Calculated results with some random noise added

Task: estimate the approximate DFT-HSE06 result for the (P_Si–N_i) defect complex in 4H-SiC (remark: N_i can rearrange into a lower defect).
Answer: E_bind (energy released on pairing) for (P_Si-N_i)^{+} from P_Si^{+} + N_i^{0} 0.15 eV

Q: What does approximate DFT-HSE06 give for the (C_O–Ta_Hf) defect complex in orthorhombic HfO2 [Pca21, no. 29] (remark: some electrons of C_O–Ta_Hf(-7) may be the host's own; C_O–Ta_Hf(-7) may not be converged; some electrons of Ta_Hf(-5) may be the host's own; Ta_Hf(-5) may not be converged)?
A: The E_bind (energy released on pairing) for (C_O-Ta_Hf)^{7-} from C_O^{2-} + Ta_Hf^{5-} is -1.15 eV.